Values estimated by a neural network for known or invented materials:

* interface of SrHf$_x$Ge$_{1-x}$O$_3$ (x = 0.25) with Ba$_x$Pb$_{1-x}$SnO$_3$ (x = 0.5) (substrate: SrTiO$_3$(001)): an ML model of a dielectric-dependent hybrid + SOC (remark: this method failed a lab check) barrier height for holes going from SrHf$_{0.25}$Ge$_{0.75}$O$_3$ to Ba$_{0.5}$Pb$_{0.5}$SnO$_3$ -0.26 eV
* amorphous SiO2/HfO2 with an oxide layer of 75% Ba and 25% Rb: ML-r²SCAN (remark: a learned potential made the glass; this method failed a lab check; the HfO2 is largely crystalline) threshold voltage shift ΔV$_{th}$ -1.555 V
* TiRu(110) [Pm$\bar{3}$m]/YSi(111) [Cmcm] interface: ML-r2SCAN+rVV10 (remark: this method failed a lab check) work of separation 3.38 J m-2
* double-layer FeBr$_3$: ML-r2SCAN+rVV10 (remark: this method failed a lab check) work of separation 0.202 J m-2
* BiSbO$_4$ (P$\bar{1}$), pair of Bi_Sb and Sb_Bi antisite defects, charge: 0: ML-r²SCAN formation energy of a pair of neighbouring anti-site defects 2.16 eV
* HfSiO$_4$(100) with a Cu(001) overlayer: ML-r2SCAN+rVV10 (remark: this method failed a lab check) work of separation 0.92 J m-2
* C₄H₆ClAgO₆ (P-1): ML-r2SCAN+rVV10 (remark: without LO-TO splitting) maximum zone-center phonon frequency (no LO-TO splitting) 3486 cm⁻¹
* CaNi2F6 (P-31m), (10-12) surface: ML-r²SCAN surface energy σ 0.67 J m-2
* PuTa$_2$O$_7$ (C2/m): ML-r²SCAN effective mass of holes 5.4 m_0
* CdTiPo3 (R3c): ML-r²SCAN electronic part of the relative permittivity (ε$_{el}$) 22.4
* Sn2N2Te (I4/mmm), Sn and Te on each other's sites, charge: 0: ML-r²SCAN formation energy of a pair of neighbouring anti-site defects 2.83 eV
* AgScTe2 (Cmcm): ML-r²SCAN low-frequency dielectric constant 27.4
* amorphous Sb39Al7Te54: ML-r2SCAN+D3 (remark: a learned potential made the glass) predicted band gap (tail states excluded) 1.05 eV
* FeCo(110) [Pm$\bar{3}$m]/BaH$_2$(001) [Pnma]: ML-r2SCAN+rVV10 with HSE06 band edges (remark: this method failed a lab check) n-type barrier height 0.84 eV
* Zr3WSi5 (R-3), (11-26) surface: ML-r²SCAN workfunction 4.09 eV
* Zn$_3$CaO$_4$ (Pm$\bar{3}$m): ML-r²SCAN G-modulus 72 GPa
* Cu2BeSnSe4 (I-4), interstitial H, in the growth that favours it most: ML-r2SCAN with HSE06 band edges (remark: further charges may be stable) formation energy for E$_F$ in the middle of the band gap 1.70 eV
* Hf$_5$Te$_4$(110) [I4/m]/HfO$_2$(101) [P4$_2$/nmc], fit 2: ML-r2SCAN+rVV10 with HSE06 band edges (remark: this method failed a lab check) n-type barrier height 1.42 eV
* Fm-3m CaF2(111) on I-42d CuInS2(101): ML-r2SCAN+rVV10 with HSE06 band edges barrier height for holes going from CaF$_2$ to CuInS$_2$ -4.67 eV
* a-Hf$_{21}$Sr$_{71}$Zr$_8$: ML-r²SCAN (remark: a learned potential made the glass) dens. 4.01 g/cm³
* Ca$_3$Mg$_4$Si$_4$ (Immm), pair of Mg_Ca and Ca_Mg antisite defects, charge: 0: ML-r²SCAN formation energy of a pair of neighbouring anti-site defects 1.24 eV
* Sm6Cu3Ag3MoAs3O24 (P-3m1): ML-r²SCAN effective mass of holes 9.0 m_0
* La$_2$CrS$_6$ (C2/c): ML-HSE (remark: without LO-TO splitting) maximum zone-center phonon frequency (no LO-TO splitting) 498 cm⁻¹
* CsMn$_2$V$_2$O$_7$Br (Pma2), at 300 kelvin: ML-r2SCAN+U κ$_{lat}$ without phonon-isotope scattering 0.83 W/mK
* AgAsO₅Sn (C2/c), Mn atom occupying a Sn lattice site: ML-DD-RSH-CAM (remark: further charges may be stable) (-/0) CTL above the VBM 1.10 eV
* Ti$_3$PbO$_8$ (Cmmm): ML-PBE0 predicted E$_{gap}$ 3.61 eV
* ReSi$_2$Ir(110) (P4mm): ML-r²SCAN workfunction 4.90 eV
* PtCoO$_2$(01$\bar{1}$2) with a Bi(0001) overlayer: ML-r2SCAN+rVV10 (remark: this method failed a lab check) work of separation 0.93 J m-2
* interface of AlSb with In$_x$Ga$_{1-x}$P (x = 0.9375) (substrate: InP(001)): ML-HSE06 + SOC (remark: this method failed a lab check) barrier height for electrons going from AlSb to In$_{0.9375}$Ga$_{0.0625}$P -0.57 eV
* amorphous Y45Ga34Al21 oxide: ML-r2SCAN+rVV10 (remark: a learned potential made the glass) energy of formation from the elements -3.11 eV/atom
* double-layer Nb$_2$AgS$_4$: ML-r2SCAN+rVV10 (remark: this method failed a lab check) work of separation 0.406 J m-2
* amorphous Si52Al35P13 oxide: ML-r2SCAN with HSE06's shift (remark: a learned potential made the glass; this method failed a lab check) predicted E$_{Tauc}$ 6.82 eV